amorphous Ca51Ta22Al18Lu9 oxide / ML-r2SCAN+rVV10 (remark: a learned potential made the glass) / formation energy E_f -3.28 eV per atom
lead titanate/Ba0.5Pb0.5TiO3 heterojunction, strained to LaScO3 (001) / an ML model of a dielectric-dependent hybrid with spin–orbit coupling (remark: this method failed a lab check) / E_v(first layer) - E_v(second layer) 0.33 eV
Ta5Al4 (#87) / ML-PBEsol with spin–orbit coupling / room-temperature resistivity 54 micro-ohm cm
film of trichromium silicide on germanium(111) / ML-r2SCAN with HSE06 band edges (remark: this method failed a lab check) / n-type barrier height 0.57 eV
ordered Ge0.25Si0.75O2 (#154), In substituting for Ge / ML-r2SCAN with HSE06 band edges (remark: further charges may be stable) / acceptor level (-/0) above E_v 2.42 eV
PtAlNbO6 (I4mm) / ML-DFT-r2SCAN / formation enthalpy -2.19 eV per atom
Y2Zn3Pt (#12) / ML-DFT-HSE06 / estimated energy gap 0.00 eV
Ti3PtAl2 (#164) / ML-DFT-r2SCAN / estimated energy gap 0.00 eV
Si0.90625Ge0.09375/Si0.59375Ge0.40625 on Ge(001) / ML-HSE06 with spin–orbit coupling (remark: this method failed a lab check) / E_c(second layer) - E_c(first layer) 0.28 eV
LaHfRh (#62), neutral Hf vacancy, Hf-rich / ML-DFT-r2SCAN / formation energy E_f 2.20 eV
RbLuSrF6 (#74) / ML-PBE0 (remark: without LO-TO splitting) / highest Γ-point phonon frequency 503 cm-1
TiCr3 (#194), (20-21) face / ML-DFT-r2SCAN / WF 4.05 eV
Na2GeO3 (#15) / ML-DFT-r2SCAN / formation enthalpy -1.94 eV per atom
Cs2RbVTe3Se (#31) / ML-r2SCAN+rVV10 / hole effective mass 1.48 m₀
Hf2MnIn3 (R-3m), (10-14) surface / ML-DFT-r2SCAN / E_surf 1.17 J/m^2
VCr3Pd12 (#123) / ML-DFT-r2SCAN / shear elastic modulus 66 GPa